Every entry in this file is a machine-learned estimate of what the listed functional would return, not a calculated or measured result. Some random noise has been added.

If you need the work of separation (relaxed, with the impurity staying on whichever surface gives the lower energy) for the CoAl(110)/MoB2(01-12) (rhombohedral MoB2 structure) interface after the addition of an amount of Al equivalent to 0.58 ML (remark: not checked against measurements), estimated r2SCAN gives 2.9 J/m².
For the TiN(001)/TiO2-ended cubic perovskite-type SrTiO3(001) junction incorporating 0.50 ML of N (remark: this method failed a lab check: a work of adhesion's change between two substrates), the estimated r2SCAN+rVV10 relaxed work of separation is 0.65 J/m².
When the interface between Ag(111) and rock salt-type VN(001) containing 4.8 Mg atoms per square nanometre (remark: not checked against measurements) is treated with estimated r2SCAN, the interfacial work of separation is about 1.09 J/m².
For the work of separation (relaxed separated slabs minus the joined interface, per unit area, with the impurity on its preferred side) of Rh(111) bonded to K2NiF4-type Sr2TiO4(001) with Cl at a coverage of 0.83 ML in between (remark: not checked against measurements), estimated r2SCAN yields 0.7 J/m².
Turning to the Pd(001)-on-Li3PO4(010) (lithiophosphate structure) interface carrying 3.4 atoms of H per square nanometre (remark: not checked against measurements), the estimated r2SCAN relaxed adhesion energy (work per area to split the interface, minimized over which surface keeps the impurity) amounts to about 0.4 J/m2.
Question: For Ni(001) bonded to MgTiO3(10-14) (ilmenite structure) with Si at a dose of 1.1e15 cm^-2 in between (remark: not checked against measurements), what is the relaxed interfacial work of separation in estimated r2SCAN? Answer: about 1.2 J/m².
For Sn(100) on MoB(110) (α-MoB structure) with Zr at 0.58 monolayer coverage trapped beneath the film (remark: not checked against measurements), the estimated r2SCAN relaxed work of separation is 2.4 J/m².
For the Ta(110)/tetragonal zirconia-type HfO2(101) stack with 7.4 C atoms per square nanometre between the layers (remark: this method failed a lab check: a work of adhesion's change between two substrates), the work of separation at the estimated r2SCAN+rVV10 level of theory is 1.5 J/m2.
Going by estimated r2SCAN, the relaxed work of separation (impurity left on the energetically preferred surface) for a film of Sn(100) on SiC(11-20) (4H structure) with 0.58 ML of C at the interface (remark: not checked against measurements) should be 1.3 J/m².
For a system consisting of Ir(111)/rutile-type TiO2(101) with S at 11.0 atoms per nm² between film and substrate (remark: this method failed a lab check: a work of adhesion's change between two substrates), the estimated r2SCAN+rVV10 relaxed work of separation (impurity left on the energetically preferred surface) is about 0.5 J/m2.
The work of separation (relaxed separated slabs minus the joined interface, per unit area, with the impurity on its preferred side) for the interface between In(101) and MoB2(10-14) (rhombohedral MoB2 structure) containing B at a coverage of 0.40 ML (remark: this method has passed no lab check, and failed one on pairs that react), according to estimated r2SCAN+rVV10, is 1.7 J/m².
When the Ru(0001)/ZrC(110) (rock salt structure) interface after the addition of H at an areal density of 10.4 nm^-2 (remark: this method has passed no lab check, and failed one on pairs that react) is treated with estimated r2SCAN+rVV10, the film-substrate work of separation (including relaxation, with the impurity remaining on the surface where it is more stable) is 2.71 J/m².
The short answer is that the estimated r2SCAN+rVV10 relaxed interfacial work of separation for a layer of Pd(001) on a substrate of β-silicon nitride-type Si3N4(0001) with 4.0 atoms of Ti per square nanometre sandwiched between them (remark: this method failed its lab check) is about 2.6 J/m².
Within estimated r2SCAN, the impurity-modified work of separation for the TiN(001)-on-α-MoB-type MoB(112) interface carrying S at 14.3 atoms per nm² (remark: not checked against measurements) comes to about 0.6 J/m2.
